Please note that all values here are machine-learned estimates of the indicated method's results, not actual calculations or measurements. Some random noise has been added.

Going by ML-estimated HSE06, the neutral binding energy (referenced to the two isolated neutral defects, positive if pairing is favoured) for the C_i defect and a single Be atom replacing Zr on neighbouring sites in ZrSiO4 should be 4.9 eV.
Within ML-estimated HSE06, the binding energy (cost of moving the two defects far apart, all species neutral) for Zn at an interstitial site next to interstitial Pd in β-Si3N4 comes to 1.9 eV.
The ML-estimated HSE06 number for the pair binding energy (energy of the isolated neutral defects minus that of the neutral pair) of the O monovacancy immediately neighbouring interstitial B in TiO2 (I41/amd) is -0.3 eV.
According to ML-estimated HSE06, the association energy (energy released on pairing, with all species neutral) for a single Si atom replacing W directly beside an extra Mn atom on the monolayer in monolayer WSe2 equals 4.3 eV.
Entry for the Cr_i defect next to the Na_Zn substitutional defect in ZnO (P63mc): ML-estimated HSE06 association energy (energy released on pairing, with all species neutral) = 3.9 eV.
We consider the Co_Al substitutional defect and an interstitial W atom side by side in AlN (remark: all defects neutral), for which the ML-estimated HSE06 pairwise binding energy is about 4.3 eV.
If ML-estimated HSE06 is used for Ta at a site normally held by Ga in the first coordination shell of interstitial Ag in In0.5Ga0.5As, with In and Ga in alternate (001) planes (the real alloy is mostly random), the resulting defect-pair binding energy (all species neutral, positive for attraction) is 1.1 eV.
In the ML-estimated HSE06 description of monolayer MoSe2 with the Sc-on-Mo substitution sitting right next to the B adatom, the neutral-pair binding energy is 2.0 eV.
The binding energy (separated minus paired, all defects neutral) for the 1NN complex of Ca substituting for Si with a vacant Zr site in ZrSiO4, according to ML-estimated HSE06, is 4.8 eV.
Question: For an empty W lattice site directly beside an extra Au atom between lattice sites in WSe2 (P63/mmc) (remark: all defects neutral), what is the defect-pair binding energy in ML-estimated HSE06? Answer: about 2.24 eV.
ML-estimated HSE06 defect-pair binding energy (all species neutral, positive for attraction) for the Nb interstitial immediately neighbouring Te at a site normally held by As in GaAs: about 0.17 eV.
The table lists the ML-estimated HSE06 binding energy (drop in energy from two distant neutral defects to one neutral pair) for an interstitial F atom and a single Ca atom replacing Ge side by side in quartz-type GeO2 as 2.2 eV.
